ML-r2SCAN+rVV10 gives C22H12N6NiS4 (P-1, triclinic) a cohesive energy of 5.3 eV/atom. ML-r²SCAN predicts that Ir1 O4 Pb1 (P2/c, monoclinic) has a lead of parallel spins over the best other order of -29 meV per magnetic atom. ML-r²SCAN predicts that Ge1 Pt6 Sr2 (C2/m, monoclinic) has a volume of 19 Å³/atom. ML-r²SCAN gives Ge3 Y5 (P63/mcm, hexagonal) a Poisson ratio of 0.19. ML-r²SCAN gives Ba4 Ga1 Ge10 Ni3 (P2/m, monoclinic) a bulk over shear modulus of 1.8. ML-r²SCAN predicts that Mg6 Pd1 Sr2 Y4 (I4/mmm, tetragonal) has a lowest plasma frequency of 2.4 eV. ML-r²SCAN gives Al1 La1 O6 W1 (P312, trigonal) a cohesive energy of 6.7 eV/atom. ML-r2SCAN+rVV10 shifted to the HSE06 gap predicts that CsSnS3 (P-31m) has an efficiency of an ideal solar cell 0.5 μm thick by direct absorption of 7 %. ML-r2SCAN+rVV10 with HSE06 band edges predicts that RbSmO2(10-14) on MgF2(100) (remark: 4f levels left out) has a conduction offset (film less substrate) of 0.2 eV. ML-r2SCAN+U predicts that Cr1 Gd3 O6 (R-3, rhombohedral) has a predicted gap slope with log volume of -0.9 eV. ML-r2SCAN+rVV10 with HSE06 band edges gives BaPdS2(010) on B6P(01-12) a conduction offset (film less substrate) of -1.7 eV. ML-r²SCAN gives Mn3 Ru1 Si4 Zr2 (P-4m2, tetragonal) an elastic constant (C44) of 100 GPa. ML-r2SCAN+U shifted to the HSE06 gap gives Al2 Ca1 F4 H2 Mn1 O10 P2 Rb2 (P-1, triclinic) a refractive index at long wavelengths of 1.54. ML-r²SCAN predicts that Ba3 In5 (Cmcm, orthorhombic) has a resistivity times mean free path of 46 ×10⁻¹⁶ Ω m². ML-r²SCAN gives NdOs2Rh2 (Fddd) a transverse sound speed of 2.0 km/s. ML-r²SCAN predicts that Ag3 Al3 Ga8 Pd1 Y8 (Cmmm, orthorhombic) has an interband ε2 (0.5 eV) of 46.